# ML estimates for materials that may not exist (not simulated directly)

ML-r2SCAN run on orthorhombic Sr2Mg3V9 intermetallic (space group Cmcm) finished: absorption of a small sphere in water (700 to 1350 nm) = 4.7 μm²/μm³
ML-r²SCAN+rVV10 run on monoclinic Pt2RhBi6 intermetallic (space group C2/m) finished: resistivity times mean free path along best axis = 21 ×10⁻¹⁶ Ω m²
ML-r2SCAN run on tetragonal PuNi2Ge2 (plutonium nickel germanide) (space group P4/nmm) finished: magnetisation = 0.00 T
ML-r2SCAN run on Hf5Mg2Ti5P12 (space group C2/m) finished: lowest plasmon = 19 eV